Pd2ZnS2 in I4/mmm, No. 139
functional: ML-r²SCAN
Young's modulus: 57 GPa

GdAgO2 in P63/mmc
functional: ML-r²SCAN
electron mass (in the ab plane): 0.73 m_e

Ti4GaSnMoC4 in P-6m2, No. 187
functional: ML-r²SCAN
daylight through a 10 nm film: 23.2 %

Nb5Se2 in I4/mmm, No. 139
functional: ML-r²SCAN+rVV10
interband ε2 (0.75 eV): 49.9

Mg2PtGe2 in C2/m, No. 12
functional: ML-r²SCAN
unscreened plasma energy of free electrons: 4.56 eV

Ag2CaSnSe4 in I-4, No. 82, V_Sn⁰ center, under tin-rich conditions
functional: ML-r²SCAN
change of net moment: 0.00 μB

Pm-3m RuAl(100) on top of F-43m VFeSb(110)
functional: ML-r²SCAN+rVV10 with HSE06 band edges
remark: this method failed a lab check
hole barrier: 0.70 eV

RhGa6 in Fm-3m, No. 225
functional: ML-r²SCAN
reflectance (450 nm): 66.3 %

Mg16Cu13 in R3m
functional: ML-r²SCAN
lowest plasma frequency: 4.78 eV

RaMnIrO6 in P-31c, No. 163
functional: ML-r²SCAN+U shifted to the HSE06 gap
birefringence at 589 nm: 0.73

GaRhPdPt in Pmmm
functional: ML-r²SCAN
rms Fermi velocity: 4.35 ×10⁵ m/s

CeHfFe2 in P4/mmm
functional: ML-r²SCAN
remark: probably metallic, and in good metals electrons carry most of the heat
minimum lattice thermal conductivity: 0.566 W/(m K)

gallium(II) selenide in P63/mmc, No. 194, As_Se center, under the most favorable growth conditions for the defect
functional: ML-r²SCAN+rVV10 with HSE06 band edges
remark: further charges may be stable
formation energy with Fermi level at valence band top (charge -1): 1.43 eV

CuScTi11O24 in P-1, No. 2
functional: ML-r²SCAN
hole polaron binding: 356 meV

Y2H2BrCl3 in P3m1
functional: ML-r²SCAN+rVV10
electron mass (in the ab plane): 1.95 m_e

B12OTi in R3m
functional: ML-r²SCAN+rVV10
density: 3.03 g/cm³

P6/mmm HfB2(10-11) on P-4m2 AlInP2(100) [zincblende (110)]
functional: ML-r²SCAN+rVV10
interface dipole: -0.15 eV

CdNb2O4 in Pbcm, No. 57
functional: ML-r²SCAN
ionic permittivity: 5.4

ordered In0.125Al0.875N in Cm, No. 8
functional: ML-r²SCAN
bulk over shear modulus: 1.69

Ti7Cu9PoSb7O46 in P42nm, No. 102
functional: ML-r²SCAN+U
widest phonon gap: 8 cm-1

Al3V2Si5Mo2 in Pm, No. 6
functional: ML-r²SCAN
elastic constant (C33): 369 GPa

Cs2Cu2ZrS4 in C222, No. 21
functional: ML-r²SCAN+SOC
valence spin splitting: 8.69 meV

BaSn6Te4P2 in I-4m2, No. 119
functional: ML-r²SCAN+rVV10
rms Fermi velocity: 4.19 ×10⁵ m/s

BaSiMn2O5 in Cmcm, No. 63
functional: ML-r²SCAN+U
vibrational free energy (600 K): -60 meV/atom

EuFeSn5Au in Amm2, No. 38
functional: ML-r²SCAN
interband ε2 (3 eV): 16.3

melt-quenched amorphous Hf0.85Ta0.09Mg0.06Ox
functional: ML-r²SCAN with HSE06's shift
remark: a learned potential made the glass; this method failed a lab check
refractive index at 633 nm: 2.089

silver thioantimonite in R3c, No. 161
functional: ML-r²SCAN shifted to the HSE06 gap
estimated onset above band gap: 0.822 eV

ZrTeSe in P63mc
functional: ML-r²SCAN+rVV10
formation energy with spin-orbit coupling: -1.30 eV/atom

BaPtNiGa2 in P63/mcm, No. 193
functional: ML-r²SCAN
reflectance (633 nm): 54.8 %

Lu4Al2O9 in P21/c
functional: ML-r²SCAN+rVV10
estimated least direct gap: 4.61 eV

gallium molybdate in R-3, No. 148
functional: ML-HSE06
estimated band gap with spin-orbit coupling: 5.33 eV

MgAg4Sb in C2/m, No. 12
functional: ML-r²SCAN
reflectance (550 nm): 67.0 %